Surrogate-model predictions

MoB<sub>2</sub>(10−14)–Ta(110) interface by surrogate r²SCAN+rVV10 (remark: this method has passed no lab check, and failed one on pairs that react) → interface separation energy 5.45 J m-2
Cmcm BaPd(010) on R-3m Ti5Al2C3(0001) by surrogate r²SCAN+rVV10 → work of separation per unit area 1.89 J m-2
face-centered cubic Ni(111)/rhombohedral RbLuO<sub>2</sub>(0001) stack by surrogate r²SCAN+rVV10 (remark: this method failed a lab check: work of separation) → work of separation per unit area 0.57 J m-2
Pm-3n Mo3Si(100) on Pm-3m TiRe(100) by surrogate r²SCAN+rVV10 → work of separation per unit area 6.01 J m-2
Pm-3m SrMg(100) on Pnma YF3(010) by surrogate r²SCAN+rVV10 (remark: this method failed a lab check: work of separation) → work of separation per unit area 0.6 J m-2
P-421c Pd4Se(100) on I41/amd BaCu2O2(100) by surrogate r²SCAN+rVV10 (remark: this method failed a lab check: work of separation) → work of separation per unit area 1.79 J m-2
η′-Cu<sub>6</sub>Sn<sub>5</sub>(001)/fcc Pb(100) stack by surrogate r²SCAN+rVV10 → work of separation per unit area 1.34 J m-2
α-MoB(001)/L12 Ni<sub>3</sub>Si(100) stack by surrogate r²SCAN+rVV10 → work of separation per unit area 5.65 J m-2
cubic TmAu(100)/monoclinic HfZrO<sub>4</sub>(001) [ferroelectric hafnia (100)] stack by surrogate r²SCAN+rVV10 (remark: this method failed a lab check: work of separation) → work of separation per unit area 2.69 J m-2
L10 MnPt(001)/cubic GaAs(100) stack by surrogate r²SCAN+rVV10 (remark: this method failed a lab check: work of separation) → work of separation per unit area 2.55 J m-2
cubic GaAs(110)/hexagonal Al<sub>5</sub>C<sub>3</sub>N(0001) stack by surrogate r²SCAN+rVV10 → work of separation per unit area 0.42 J m-2
Pm-3m HoHg(110) on Pm-3n Mo3Ga(110) by surrogate r²SCAN+rVV10 → work of separation per unit area 3.41 J m-2
L12 NbRh<sub>3</sub>(110)/cubic SrHg(111) stack by surrogate r²SCAN+rVV10 → work of separation per unit area 2.63 J m-2
Pm-3m ScPd3(111) on Pm-3m BaNbO3(100) by surrogate r²SCAN+rVV10 → work of separation per unit area 1.99 J m-2
F-43m NiMnSb(111) on Pm-3m FeNi3(100) by surrogate r²SCAN+rVV10 → work of separation per unit area 4.06 J m-2
tetragonal Ba<sub>2</sub>ZnN<sub>2</sub>(001)/cubic PbTe(100) stack by surrogate r²SCAN+rVV10 → work of separation per unit area 0.58 J m-2